Estimates for ideal, clean interfaces

formula & method & remark & ideal work of separation (W_sep) [J m-2] \\
\hline
Na(110) coating on BeO(11−20) & ML-estimated r²SCAN+rVV10 & this method failed a lab check: a work of adhesion's change between two substrates & 0.35 \\